ML estimates for real and hypothetical materials (not calculations)

| Compound | Space group | Case | Theory | Average electron effective mass [m0] |
|---|---|---|---|---|
| monoclinic Ni₂Co(PO₄)₂ | P2₁/c, #14 | - | ML-r2SCAN+U | 27 |
| TeS2 | P212121 | carriers: electrons | ML-HSE06 with spin-orbit coupling where it matters, over all directions | 0.8 |
| Y2NI2Cl | P-6c2 | - | ML-r2SCAN+rVV10 | 1.0 |
| monoclinic KH₁₁C₁₁N₂O₆ | C2/c, #15 | - | ML-DFT (r2SCAN) | 6 |
| orthorhombic AgPbI₃ | Cmc2₁, #36 | - | ML-r2SCAN+rVV10 | 0.6 |
| CoSnF7 | C2221 | - | ML-r2SCAN+U | 27 |
| orthorhombic SrCaMoTe₄ | Pnma, #62 | - | ML-DFT (r2SCAN) | 1.0 |
| Ac2TeS2 | P-3m1 | - | ML-r2SCAN+rVV10 | 0.6 |
| tetragonal ordered Cs₀.₅K₀.₅MgP | P4mm, #99 | - | ML-r2SCAN+rVV10 | 0.3 |
| Fr2RbTl3Br6 | P1 | - | ML-r2SCAN+rVV10 | 0.7 |
| NaV2O4 | Pnma | - | ML-r2SCAN+U | 4 |
| Mn2ScNbO6 | P21/c | - | ML-r2SCAN+U | 1.4 |
| monoclinic Bi₂Fe₂Al₂Se₉ | P2₁, #4 | - | ML-r2SCAN+U | 8 |
| orthorhombic RbScP₂S₆ | Fdd2, #43 | - | ML-r2SCAN+rVV10 | 4 |
| monoclinic Rb₂BaPaS₄ | P2/m, #10 | - | ML-r2SCAN+rVV10 | 3 |
| triclinic Sr₂CaSe₃ | P1̄, #2 | - | ML-r2SCAN+rVV10 | 0.4 |
| orthorhombic Cs₂NiSiO₄ | Pca2₁, #29 | - | ML-DFT (r2SCAN) | 21 |
| monoclinic CsCu₂I₂Cl | P2₁/m, #11 | - | ML-r2SCAN+rVV10 | 0.4 |
| K2GeTeO6 | R-3m | - | ML-DFT (r2SCAN) | 0.4 |
| hexagonal MgZrN₂ | P6₃/mmc, #194 | - | ML-r2SCAN, without spin-orbit coupling, over all directions | 0.5 |
| tetragonal EuYbH₂At₂ | P4mm, #99 | - | ML-r2SCAN+rVV10 | 0.5 |
| rhombohedral Ca₃V₅O₁₂ | R3̄c, #167 | carriers: electrons | ML-HSE06 with spin-orbit coupling where it matters | 6 |
| monoclinic RbTlSiTe₂O | C2/m, #12 | - | ML-r2SCAN+rVV10 | 0.6 |
| orthorhombic BaCaZn₄GeS₅ | Pnma, #62 | - | ML-DFT (r2SCAN) | 0.5 |
| trigonal ZnMgPtF₆ | P3̄1c, #163 | - | ML-r2SCAN+U | 9 |
| orthorhombic ZnBe₂Sb₂ | Imma, #74 | - | ML-DFT (r2SCAN) | 0.28 |
| rhombohedral PtKP₃ | R3̄, #148 | - | ML-r2SCAN+rVV10 | 0.5 |
| orthorhombic ordered Cs₀.₂₅Rb₀.₇₅Br | Cmmm, #65 | - | ML-r2SCAN+rVV10 | 0.4 |
| Na2TiMoO6 | P-1 | - | ML-r2SCAN+U | 3 |
| hexagonal MgMnSi₄O₁₀ | P6₃22, #182 | - | ML-DFT (r2SCAN) | 0.5 |
| tetragonal ThSiS₄ | I4₁/a, #88 | - | ML-DFT (r2SCAN) | 2.2 |
| KBa2BiO5 | I-42m | - | ML-DFT (r2SCAN) | 0.6 |